Within ML-r²SCAN, CoPtSn4 (space group I422) is found to have a cohesive energy of the solid of 4.02 eV/atom.

Ra3RuO5 (space group P4/ncc) was studied in ML-r²SCAN, where its cohesive energy of the solid equals 5.02 eV/atom.

Within ML-r²SCAN, Sc3Ga2Ge3 (space group P3m1) is found to have a cohesive energy of the solid of 4.36 eV/atom.

Within ML-r2SCAN+rVV10, Rb2LiAgCl4 (space group Cmcm) is found to have a cohesive energy of the solid of 3.29 eV/atom.

Within ML-r²SCAN, SnTi2Pd4Zn (space group R-3m) is found to have a cohesive energy of the solid of 4.39 eV/atom.

SrCdI4 (space group C2/m) was studied in ML-r2SCAN+rVV10, where its cohesive energy of the solid equals 2.77 eV/atom.

V15Cr2Mo4W3 (space group Im-3) was studied in ML-r²SCAN, where its cohesive energy of the solid equals 5.13 eV/atom.

AlMo3P5 (space group Pmn2_1) was studied in ML-r²SCAN, where its cohesive energy of the solid equals 4.81 eV/atom.

Li3Sn2UZn6 (space group C2/m) was studied in ML-r2SCAN+rVV10, where its cohesive energy of the solid equals 2.45 eV/atom.

Within ML-r²SCAN, Mn6CuZn (space group P4/mmm) is found to have a cohesive energy of the solid of 3.10 eV/atom.

Within ML-r²SCAN, Pu2Cr3Co4Si5Ge2 (space group P-1) is found to have a cohesive energy of the solid of 4.59 eV/atom.

Within ML-r²SCAN, Ca5Cu2Cd (space group I4/mcm) is found to have a cohesive energy of the solid of 2.55 eV/atom.

Within ML-r²SCAN, ScAu2Al4 (space group Pnma) is found to have a cohesive energy of the solid of 4.21 eV/atom.

Sc4RuCr (space group P-4m2) was studied in ML-r²SCAN, where its cohesive energy of the solid equals 4.53 eV/atom.

Within ML-r2SCAN+rVV10, SiOF2 (space group Amm2) is found to have a cohesive energy of the solid of 5.65 eV/atom.

Within ML-r²SCAN, Ba2PdSc3Zn4 (space group P-4m2) is found to have a cohesive energy of the solid of 2.90 eV/atom.

Mn5Al3 (space group I4_1/amd) was studied in ML-r²SCAN, where its cohesive energy of the solid equals 3.57 eV/atom.

Within ML-r²SCAN, Ca3La9Mg2Au10 (space group Pmm2) is found to have a cohesive energy of the solid of 4.09 eV/atom.

Within ML-r²SCAN, Cs2NbAgTeSe3 (space group Pmn2_1) is found to have a cohesive energy of the solid of 3.61 eV/atom.

Within ML-r2SCAN+rVV10, Nb2Zn2BiP2Se7 (space group Cmmm) is found to have a cohesive energy of the solid of 3.81 eV/atom.

Within ML-r²SCAN, SrCaCuAs2 (space group Cmc2_1) is found to have a cohesive energy of the solid of 3.66 eV/atom.

BaCu(TeO3)2 (space group Pmn21) was studied in ML-r²SCAN, where its cohesive energy of the solid equals 4.26 eV/atom.

PbPt7O16 (space group Fmmm) was studied in ML-r2SCAN+rVV10, where its cohesive energy of the solid equals 4.50 eV/atom.

Within ML-r²SCAN, Dy3Sc2Se7 (space group C2/m) is found to have a cohesive energy of the solid of 5.30 eV/atom.